# Values estimated by a neural network for known or invented materials (not first-principles results)

ML-r²SCAN run on Hf7Mn3NbIn7Co7 [Cmcm] finished: interband ε2 (0.5 eV) = 46
ML-r²SCAN run on Sc2GeSe [Pmmn] finished: interband ε2 (0.5 eV) = 16
ML-r²SCAN run on Y5GeAs3RhSe10 [I4/mmm] finished: interband ε2 (0.5 eV) = 19
ML-r²SCAN run on Hf12Sc3Sn3Ge8 [P4/mcc] finished: interband ε2 (0.5 eV) = 57
ML-r²SCAN run on ZrTaNbSi6 [R3m] finished: interband ε2 (0.5 eV) = 34
ML-r²SCAN run on Hf3Ir4V7 [C2/m] finished: interband ε2 (0.5 eV) = 73
ML-r²SCAN run on Ca2Ho2GaSn [P6_3mc] finished: interband ε2 (0.5 eV) = 17
ML-r²SCAN run on YIr4Al6 [P-6m2] finished: interband ε2 (0.5 eV) = 70
ML-r²SCAN run on Pt6Ag2Sn [C2/m] finished: interband ε2 (0.5 eV) = 100
ML-r²SCAN run on HfZnGaBe [Pmmm] finished: interband ε2 (0.5 eV) = 18
ML-r²SCAN run on AgAu2Bi2 [P4/mbm] finished: interband ε2 (0.5 eV) = 73
ML-r²SCAN run on WTiGeO6 [P-31c] finished: interband ε2 (0.5 eV) = 8